A fitted model's guesses (not calculations):

Li₂Cu₂TiS₄ in I-42m, no. 121 by ML-r2SCAN with spin–orbit coupling -> valence spin splitting 0.6 meV
ScIrGa₃ in Pm-3m, no. 221 by ML-r²SCAN -> interband ε2 (1 eV) 26
CsCoNiB₂P₃O₁₃ in Pnma, no. 62 by ML-r2SCAN+U shifted to the HSE06 gap -> birefringence at long wavelengths 0.014
P4mm BaTiO3(100) on R-3m Al4C3(0001) by ML-r2SCAN+rVV10 -> interface dipole 0.4 eV
Zr₆TaIn₄Ga₄Au₂ in P-1, no. 2 by ML-r²SCAN -> states at the Fermi level 0.45 per eV per atom
Cs2PbMnBr6 in Fm-3m by ML-r2SCAN+U+rVV10 shifted to the HSE06 gap -> refractive index at long wavelengths 2.0
Ho3InO6 in R-3, interstitial O by ML-HSE06 (remark: further charges may be stable; 4f levels left out) -> transition level below conduction band (+1/0) 4.4 eV
ordered Pd₇Zn₀.₅Mg₀.₅ in P4/mmm, no. 123 by ML-r²SCAN -> permittivity at 633 nm (ε2) 18
ZrOs on AlGaAs2(110) by ML-r2SCAN with HSE06 band edges (remark: this method failed a lab check) -> hole barrier 1.0 eV
Cu₂CdBiTe₂S₂ in Fmm2, no. 42 by ML-r2SCAN+rVV10 -> Debye temperature of the mean phonon frequency 259 K
C10H10La2O2 in P21/c by ML-r2SCAN with spin–orbit coupling -> conduction spin splitting 0 meV
Ba6AgZn2 in Pnnm by ML-r²SCAN -> resistivity times mean free path along best axis 38 ×10⁻¹⁶ Ω m²
SrAgAsS3 in Pmn21 by ML-r2SCAN+rVV10 and r2SCAN -> largest longitudinal d 9 pC/N
Sr₃Zn₂O₅ in C2, no. 5 by ML-r2SCAN with spin–orbit coupling -> valence spin splitting coefficient α 0.073 eV Å
Mg₄Fe₄Sb₃PO₁₆F₈ in P2₁/c, no. 14 by ML-r2SCAN+U -> mean phonon frequency 385 cm-1
InMgAl in P6₃/mmc, no. 194 by ML-r²SCAN -> reflectance (550 nm) 89 %